Surrogate-model predictions

With ML-estimated r2SCAN+rVV10, we obtain for tetragonal NbP(101) on top of cubic BaSnO3(110) (remark: this method failed a lab check: work of separation) a work of separation (WoS) of 2.6 J/m².